Neural-network predictions for known or invented materials (not first-principles results):

compound & symmetry & method & result \\
\hline
CoAg₂B & Pnma, No. 62 & ML-DFT-r2SCAN & elastic tensor component C12 93 GPa \\
SrTeS₃ & Pnma, No. 62 & ML-r²SCAN+rVV10 shifted to the HSE06 gap & optical constant n at 589 nm 2.86 \\
V₂LaCsO₇ & Pnma, No. 62 & ML-DFT-r2SCAN & ionic dielectric constant ε_ion 7.8 \\
Al₄Cu₂Fe₃Mg & P4/mmm, No. 123 & ML-DFT-r2SCAN & Poisson coefficient 0.253 \\
Nb₂CuPb₃O₉ & P-3m1, No. 164 & ML-DFT-r2SCAN & maximum sphere-projected spin moment 0.61 Bohr magnetons \\
Ag₂Ca₂Sr & Cmc2₁, No. 36 & ML-DFT-r2SCAN & ρ_calc 3.96 g/cm3 \\
Al₅IrYb & P3m1, No. 156 & ML-DFT-r2SCAN & CIELAB lightness L* 76.8 \\
Ba₇H₁₅BrN₂O₄ & P1, No. 1 & ML-r²SCAN+rVV10 & energy of cohesion 3.82 eV atom⁻¹ \\